Read every value below as a machine-learned estimate of what the stated method would give, not as a calculation or measurement. Some random noise has been added.

The binding energy (neutral pair from neutral constituents, positive means attraction) that ML-predicted HSE06 assigns to C on O's site next to F on O's site in hexagonal La2O3 (P-3m1) is about 3.3 eV.
For B substituting for Cu next to a vacancy on the O sublattice in Cu2O (Pn-3m), ML-predicted HSE06 gives the binding energy (positive if they attract) (between neutral defects) as about 0.98 eV.
Method: ML-predicted HSE06; property: binding energy (positive if they attract) (between neutral defects); structure: a defect pair of S on the O site and S on the O site in C-type scandia; value: -0.2 eV.
The predicted binding energy Eb (neutral defects, positive if bound) for As on La's site next to interstitial Ag in hexagonal La2O3 (P-3m1), using ML-predicted HSE06, is 2.0 eV.
Evaluating the binding energy (positive if they attract) (between neutral defects) for a pair made of a gold atom occupying a beryllium lattice site and a bismuth atom occupying an oxygen lattice site in wurtzite BeO (P63mc, hexagonal) with ML-predicted HSE06 gives 2.7 eV.
If ML-predicted HSE06 is used for an interstitial H atom adjacent to an interstitial W atom in cadmium telluride, the resulting binding energy of the complex (energy released on pairing) for neutral pair from neutral constituents is 2.3 eV.
Method: ML-predicted HSE06; property: complex binding energy (neutral pair from neutral constituents, positive means attraction); structure: Si on B's site next to interstitial Pd in h-BN (P63/mmc); value: 2.0 eV.
Based on ML-predicted HSE06, the binding energy (positive if they attract) (between neutral defects) for the vacancy-Y pair (v_O–Y_Sn) in α-tin(II) oxide (P4/nmm, No. 129) is estimated at about 0.5 eV.
Within the ML-predicted HSE06 approximation, the complex binding energy (energy cost of separating the pair) for neutral pair from neutral constituents for the P–Na complex (P_O–Na_Hf) in zircon-type HfSiO4 takes the value 5.1 eV.
